Estimates for ideal, clean interfaces

When Pm-3m Mg3NF3(100) on I41/amd Mg2NF(001) is calculated with estimated r²SCAN+rVV10, the work of separation is 2.02 J m⁻². We ran estimated r²SCAN+rVV10 on the loellingite iron diarsenide (001)/tetragonal manganese dioxide (100) interface and found that its work of separation is 1.37 J m⁻². We ran estimated r²SCAN+rVV10 on the tetragonal Zr<sub>3</sub>Si(100)/stannite silver zinc tin sulfide (001) interface (remark: this method failed a lab check: work of separation) and found that its work of separation is 2.88 J m⁻². We ran estimated r²SCAN+rVV10 on the orthorhombic La<sub>3</sub>TaO<sub>7</sub>(100)/cubic silicon(100) interface and found that its work of separation is 1.33 J m⁻². We ran estimated r²SCAN+rVV10 on the orthorhombic zirconium digermanide (021)/tetragonal Y<sub>2</sub>BiO<sub>2</sub>(101) interface and found that its work of separation is 1.07 J m⁻². When the tetragonal molybdenum dioxide (001)/aragonite-type lanthanum borate (101) interface is calculated with estimated r²SCAN+rVV10 (remark: this method failed a lab check: work of separation), the work of separation is 1.53 J m⁻². When the Chevrel-phase Mo<sub>3</sub>Te<sub>4</sub>(10-11)/cubic hafnium carbide (100) interface is calculated with estimated r²SCAN+rVV10, the work of separation is 0.74 J m⁻². We ran estimated r²SCAN+rVV10 on the cubic LaRu<sub>2</sub>(111)/L12 NbRh<sub>3</sub>(100) interface and found that its work of separation is 3.28 J m⁻².